A fitted model's guesses for real and hypothetical materials:

formula & symmetry & functional & result \\
\hline
C8H20N2NiO6 & P21/c & ML-r2SCAN & hole Fröhlich parameter αh 6.5 \\
LaOSe & Cmce & ML-r2SCAN & largest phonon DOS gap 19 cm-1 \\
CsO2Sm & P63/mmc & ML-r2SCAN & DOS effective mass m*_DOS (holes) 7.9 mₑ \\
TiHfMn2 & P4/mmm & ML-r2SCAN & cohesive energy 4.48 eV per atom \\
H28O30Rb2S7Si2 & C2/c & ML-r2SCAN+rVV10 shifted to the HSE06 gap & νd 71 \\
Hf9Mn10Ta5Te3 & P4/mmm & ML-r2SCAN & vibrational Helmholtz energy A_vib at 298 K -28 meV atom⁻¹ \\
Nb2V3Pd & R-3m & ML-r2SCAN & spectral reflectance R(λ) at 550 nm 61.7 % \\
Ac2BaO6Ti & R-3 & ML-r2SCAN+SOC & spin splitting of the valence band 0.00 meV \\